{"compound": "Ba2LaCu2GaO7", "space_group": "Ima2", "system": "at 300 kelvin", "method": "ML-r2SCAN", "phonon thermal diffusivity [mm²/s]": 1.18}
{"compound": "CdGeSbP", "space_group": "P21", "system": "at 300 K", "method": "ML-r2SCAN", "phonon thermal diffusivity [mm²/s]": 3.77}
{"compound": "wurtz-kesterite Cu2ZnSiS4", "system": "at 300 kelvin", "method": "ML-r2SCAN", "phonon thermal diffusivity [mm²/s]": 2.93}
{"compound": "Sr3In2As4", "space_group": "Pm", "system": "at 300 K", "method": "ML-r2SCAN+rVV10", "phonon thermal diffusivity [mm²/s]": 1.15}
{"compound": "Mg2ZrS4", "space_group": "P4122", "system": "at 300 K", "method": "ML-r2SCAN", "phonon thermal diffusivity [mm²/s]": 2.87}
{"compound": "SiAg4Pt2S5", "space_group": "R-3", "system": "at 300 kelvin", "method": "ML-r2SCAN", "phonon thermal diffusivity [mm²/s]": 0.311}
{"compound": "SmCo3Cl4O4", "space_group": "P-1", "system": "at 300 kelvin", "method": "ML-r2SCAN+rVV10", "phonon thermal diffusivity [mm²/s]": 1.41}
{"compound": "CaCdS2", "space_group": "P-4m2", "system": "at 300 kelvin", "method": "ML-r2SCAN", "phonon thermal diffusivity [mm²/s]": 3.75}
{"compound": "Ba3RaCa2W2O12", "space_group": "P1", "system": "at 300 K", "method": "ML-r2SCAN", "phonon thermal diffusivity [mm²/s]": 0.51}
{"compound": "BeS2O7", "space_group": "P-1", "system": "at 300 kelvin", "method": "ML-r2SCAN", "phonon thermal diffusivity [mm²/s]": 1.56}
{"compound": "RaIn2Si3O10", "space_group": "P21/m", "system": "at 300 kelvin", "method": "ML-r2SCAN", "phonon thermal diffusivity [mm²/s]": 1.70}
{"compound": "CaI2", "space_group": "P-62m", "system": "at 300 K", "method": "ML-r2SCAN+rVV10", "phonon thermal diffusivity [mm²/s]": 0.92}